ML-r2SCAN meta-GGA predicts that Na3CaSb14P4Rh (#62) has an electron band mass of 0.35 m₀.
ML-r²SCAN+rVV10 predicts that Sr3Ca2O5 (P-3m1) has a hole effective mass of 1.78 m₀.